Estimated by a model fitted to DFT

Ru(0001)/CeO2(111) interface by ML-predicted r2SCAN+rVV10 (remark: this method failed a lab check: a work of adhesion's change between two substrates) → reversible work per unit area to separate the interface into two free surfaces 1.76 J/m2
TaSb2(10-1) [C2/m]/WTe2(001) [Pmn2_1] interface by ML-predicted r2SCAN+rVV10 → work per unit area to separate the interface into two free surfaces 0.32 J/m2